Estimated by a model fitted to DFT

When the nearest-neighbour configuration of the Cu_i defect and Y at a site normally held by Hf in ferroelectric orthorhombic HfO2 is calculated with estimated HSE06 (remark: shallow levels aren't counted), the -2/-4 level, VBM-referenced is 6 eV.
When a complex of Al substituting for Ga and N at an O site in β-Ga2O3 is calculated with ML-estimated HSE06 (remark: shallow levels aren't counted), the transition level above valence band (+1/0) is 1.67 eV.
We ran surrogate HSE06 on the nearest-neighbour pair of a single Cl atom replacing C and B substituting for C in diamond (C) (remark: shallow levels aren't counted) and found that its energy of the +1/0 transition above the valence band top is 3.35 eV.
When a pair made of an interstitial vanadium atom and a substitutional B impurity at the Ga site in α-GaN is calculated with estimated HSE06 (remark: shallow levels aren't counted), the donor level (+1/0) above Ev is 3.03 eV.
We ran ML-predicted HSE06 on a complex of boron on the aluminum site and substitutional carbon on the aluminum sublattice in sapphire (Al2O3) and found that its binding energy (attraction positive) for B_Al(0) + C_Al(+1) → B_Al–C_Al(+1) is 0.98 eV.
We ran ML-predicted HSE06 on the nearest-neighbour configuration of B on the Si sublattice and In on the Si sublattice in 4H-SiC and found that its fixed-charge binding energy for B_Si(-1) + In_Si(0) → B_Si–In_Si(-1) is 0.48 eV.
We ran surrogate HSE06 on the first-neighbour pair formed by one Y atom in place of a host Si atom and the As_Si substitutional defect in silicon and found that its pair binding energy at total charge +1 is 0.7 eV.
We ran ML-HSE06 on the Ca_Si-O_i pair in α-quartz SiO2 (remark: shallow levels aren't counted) and found that its -1/-2 ionization level above the VBM is 4.29 eV.
When the In_Zr-La_Zr pair in monoclinic ZrO2 is calculated with surrogate HSE06, the binding energy (Fermi level at mid-gap) is -0.03 eV.
When the Sc_Mg-Sn_Mg pair in rock-salt MgO is calculated with estimated HSE06 (remark: shallow levels aren't counted), the transition level above valence band (-1/-2) is 6.48 eV.
We ran estimated HSE06 on a nearest-neighbor pair of a N interstitial and As in place of one N atom in w-AlN (remark: shallow levels aren't counted) and found that its transition level above valence band (+1/0) is 2.39 eV.
We ran ML-predicted HSE06 on the Ga_Ti-Sb_Ti complex in anatase TiO2 in I41/amd and found that its binding energy, neutral complex from neutral partners is 3.1 eV.
We ran surrogate HSE06 on Ca on B's site next to Zr on B's site in c-BN and found that its binding energy, neutral complex from neutral partners is 4.71 eV.
We ran ML-HSE06 on S substituting for As next to Ta in place of one Ga atom in zinc-blende GaAs and found that its energy lowering upon pairing, S_As(+1) + Ta_Ga(+2) → S_As–Ta_Ga(+3) is -0.86 eV.